# Surrogate-model predictions for materials that may not exist

With ML-r²SCAN+rVV10, we obtain for bilayer HfCu2S4 (remark: this method failed a lab check) an energy per unit area required to separate the layers of 0.35 J/m2.

Calculations on MoLaS3 [R-3, rhombohedral] with ML-r²SCAN and r²SCAN+rVV10 yield a static dielectric constant κ of 18.

Calculations on amorphous Si51Se49 with an ML model of a learned potential yield a mass per unit volume of 3.2 g/cm^3.

Calculations on Pt3Ag4GaScY5 [P4/mmm, tetragonal] with ML-r2SCAN meta-GGA yield a Drude plasma energy ħΩ_p of 4.0 eV.

With ML-DD-RSH-CAM, we obtain for N on the O site (N_O) in Ba2Sc2B4O11 [C2/c, monoclinic] (remark: further charges may be stable) a (0/−) level relative to the valence band maximum of 3.6 eV.

With ML-r²SCAN+rVV10, we obtain for the (010) C5H8O5N2 surface [P-1, triclinic] an E_vac − E_VBM of 6.3 eV.

With an ML model of a dielectric-dependent hybrid + spin-orbit coupling, we obtain for the PbTiO3/PbZr0.25Ti0.75O3 heterojunction, coherently strained to (001)-oriented LaInO3 (remark: this method failed a lab check) a valence band offset ΔE_v (positive if lower in the second layer) of 0.1 eV.

With ML-r2SCAN meta-GGA, we obtain for ZnAuO2 [R-3m] a bulk resistivity at room temperature of 14 μΩ-cm.

With ML-r2SCAN meta-GGA, we obtain for Y2RuF2 [I4/mmm] an estimated band-gap energy of 0.0 eV.

With ML-r²SCAN+rVV10, we obtain for the (010) Si2Ni2S3 surface [Cmcm, orthorhombic] a specific surface energy of 0.2 J/m2.

With ML-r²SCAN+rVV10, we obtain for the (310) surface of SnO2Se2Cl8 [C2/c] (from the bulk band edges) an E_vac − E_VBM of 7.6 eV.

Calculations on MgCa26F54 [Fm-3m, cubic] (for T = 300 K) with ML-r2SCAN meta-GGA yield a phonon thermal conductivity of the isotopically pure crystal of 4 W/m·K.

With ML-r2SCAN meta-GGA, we obtain for a crystalline AuTc electrode on a-Al2O3, with 7 interfacial O atoms per nm² (remark: a learned potential made the glass) a work of separation with slabs frozen at the interface geometry of 2.1 J/m2.

Calculations on AlSnNbO6 [Pna21] with ML-HSE06 hybrid DFT yield an enthalpy of formation of -2.5 eV per atom.

Calculations on Rb2TiO3 [Cmcm] with ML-r²SCAN+U yield a conduction-band effective mass of 1.6 m0.

With ML-r2SCAN meta-GGA, we obtain for non-crystalline (Ti0.48Zr0.42Si0.1)O2 (remark: a learned potential made the glass) a static relative permittivity of 23.

Calculations on the (114) Sn4Zn surface [I4/mmm, tetragonal] with ML-r2SCAN meta-GGA yield a work function φ of 4.2 eV.

With ML-r2SCAN meta-GGA, we obtain for NiAl on 6H-SiC(000-1) an interfacial energy per unit area (γ_int) of 2.1 J/m2.

Calculations on Ba2GaSnN [P21/m] with ML-HSE06 hybrid DFT yield an estimated band-gap energy of 0.1 eV.

Calculations on Pb3PdCu6CoSe12 [Immm, orthorhombic] with ML-r2SCAN meta-GGA yield a Drude plasma energy ħΩ_p of 2.3 eV.

With ML-r²SCAN+rVV10 with HSE06 band edges, we obtain for a S antisite on the Hg site (S_Hg) in HgMg3S4 [P-43m, cubic] (at the allowed chemical potentials that minimize its formation energy) (remark: further charges may be stable) a formation energy (E_F = E_g/2) of 2.3 eV.

Calculations on Ca5In2 [P21/m] with ML-r2SCAN meta-GGA yield a compression modulus of 27 GPa.

With an ML model of the study of a defect (r²SCAN, against HSE06's band edges), we obtain for interstitial H in CaTa2O6 [P4/mnc] (remark: further charges may be stable) a defect formation energy (DFE) with E_F at the center of the band gap, under defect-favoring growth conditions of -0.1 eV.

Calculations on the β-Al0.25Ga1.75O3/β-In0.5Ga1.5O3 heterojunction, coherently strained to (001)-oriented β-Ga2O3 with an ML model of a dielectric-dependent hybrid + spin-orbit coupling (remark: this method failed a lab check) yield a valence band offset ΔE_v (positive if lower in the second layer) of -0.1 eV.